compound; space group; method; cohesive energy per atom [eV atom⁻¹]
monoclinic In2Sn3Br8; C2/m; ML-r2SCAN+rVV10; 2.86
Sr2Al2Te5; C2/c; ML-DFT (r2SCAN); 3.63